Rough figures, taken from calculations and perturbed at random.

We report the approximate HSE06+SOC electron barrier from the first layer into the second for the MgSeTe (6.25% Te)/ZnSeTe (62.5% Te) heterojunction, (001) orientation, at the in-plane lattice constant of InP as 0.00 eV.
Here the metastable transition level below conduction band (-1/-2) for a defect pair of a substitutional La impurity at the Hf site and a substitutional P impurity at the Si site in tetragonal HfSiO4 (I41/amd, No. 141) is given by approximate HSE as 2.6 eV.
Method: approximate r²SCAN; property: solute-vacancy binding energy (positive if they attract); structure: Mn migration by the vacancy mechanism in Rh (Fm-3m, fcc, on Rh's site, paired with a vacancy of Rh); value: about 0.1 eV.
What does approximate r2SCAN+rVV10 give for the work of separation of a BaO2 (001) (I4/mmm)/BaSnO3 (100) (Pm-3m) stack? about 0.7 J/m².
The entry for vacancy-mediated P diffusion on the Si sublattice in 4H-SiC (q = -2, unpaired electrons: 1) records the approximate r²SCAN migration barrier (within the (0 0 1) plane) as about 3.30 eV.
Evaluating the top of the highest hop in which the guest moves for Ag migration by the vacancy mechanism in NiSi2 (Fm-3m, fluorite-type, on Ni's site, paired with a vacancy of Ni) (remark: In r2SCAN the search met a form with two or more host atoms on other elements' sites, 3.2 eV under the path's top) with approximate r²SCAN gives 3.39 eV.
Estimated binding energy (positive if they attract) (between neutral defects) for Al on Si's site next to N on C's site in 3C-SiC (F-43m) (remark: Al_Si(0) may not be converged) (approximate HSE): 2.76 eV.
Our approximate r²SCAN estimate of the upper bound on the migration barrier (in all three dimensions) for Ti_i diffusion in 4H-SiC (q = +2, unpaired electrons: 2) is about 3.9 eV.
For the binding energy (positive if they attract) (Fermi level at the conduction band's bottom) for a defect pair of a substitutional Ge impurity at the Si site and a substitutional Ge impurity at the Si site in 4H-SiC (P63mc, No. 186), the approximate HSE value is -0.65 eV.
For reference, the approximate r²SCAN lowest energy found relative to the nearest pair (charge -1, 3.75 Å apart) for a defect pair of a substitutional Ca impurity at the Zr site and a substitutional F impurity at the O site in monoclinic ZrO2 (P21/c, No. 14) is about 0.54 eV.
Our approximate r²SCAN estimate of the transition level above valence band (-4/-6) for a defect pair of a substitutional Sn impurity at the Hf site and a Hf vacancy in monoclinic HfO2 (remark: Sn_Hf–v_Hf(-4) may not be converged; some electrons of Sn_Hf–v_Hf(-6) may be the host's own; Sn_Hf–v_Hf(-6) may not be converged; Sn_Hf–v_Hf can rearrange into a lower defect; the host may rearrange around Sn_Hf–v_Hf(-6)) is 4.4 eV.
